Estimated by a model fitted to DFT

crystal & functional & remark & work of separation W_sep [J/m²] \\
\hline
Fe(100)/SrPd₅(10-10) stack & ML-estimated r2SCAN+rVV10 & - & 3.3 \\
Sr(10-11)/BiInO₃(100) stack & ML-estimated r2SCAN+rVV10 & this method failed a lab check: work of separation & 2.2 \\
PdGa(110)/YB₆(110) stack & ML-estimated r2SCAN+rVV10 & - & 2.3 \\
Cc Cu2GeS3(010) on Pnma GdGaO3(100) & ML-estimated r2SCAN+rVV10 & - & 1.3 \\